# ML estimates for possibly hypothetical materials (not simulated directly)

Cd$_3$CoS$_4$ (cadmium cobalt sulfide) [P$\bar{4}$3m] by ML-r2SCAN meta-GGA => average lattice thermal conductivity κ$_L$ at room temperature without isotope scattering (Boltzmann transport equation, r2SCAN) 13.7 W/m·K
CaAlCrO4 [Pnma], at 300 K by ML-r2SCAN meta-GGA => phonon thermal conductivity of the isotopically pure crystal 14.5 W/m·K
Al1 O6 Sr1 Ti1 Y1 [R3], at 300 K by ML-r2SCAN meta-GGA => phonon thermal conductivity of the isotopically pure crystal 4.7 W/m·K
RbV$_3$O$_8$ (rubidium vanadium oxide) [P2$_1$/m] by ML-r2SCAN+rVV10 => average lattice thermal conductivity κ$_L$ at room temperature without isotope scattering (Boltzmann transport equation, r2SCAN) 1.90 W/m·K
Ca3 O4 Si4 Sr9 [Pnma] by ML-r2SCAN meta-GGA => average lattice thermal conductivity κ$_L$ at room temperature without isotope scattering (Boltzmann transport equation, r2SCAN) 1.69 W/m·K
Be2Bi2O2Te3 [C2/m], at 300 K by ML-r2SCAN+rVV10 => phonon thermal conductivity of the isotopically pure crystal 2.55 W/m·K
Au2 In2 Na5 O10 Tc1 [C2/m], at 300 K by ML-r2SCAN meta-GGA => phonon thermal conductivity of the isotopically pure crystal 5.0 W/m·K
Ca3 O5 Si1 [I4/mcm] by ML-r2SCAN+D4 => average lattice thermal conductivity κ$_L$ at room temperature without isotope scattering (Boltzmann transport equation, r2SCAN) 2.89 W/m·K